Estimates for ideal, clean interfaces

We ran ML-r2SCAN+rVV10 on the Fe(110)/B-terminated W$_{2}$B(001) interface (remark: this method has passed no lab check, and failed one on pairs that react) and found that its interfacial cleavage energy is 4.73 J/m2.

When SrAs(10-10) covered by ZnCN$_{2}$(110) is calculated with ML-r2SCAN+rVV10, the work of separation (WoS) is 0.93 J/m2.

When Ba$_{2}$ZnBi$_{2}$(110) covered by Sn(100) is calculated with ML-r2SCAN+rVV10 (remark: this method failed a lab check: work of separation), the work of separation (WoS) is 0.81 J/m2.

When CaTiO$_{3}$(001) covered by CoSi$_{2}$(110) is calculated with ML-r2SCAN+rVV10 (remark: this method failed a lab check: work of separation), the work of separation (WoS) is 1.82 J/m2.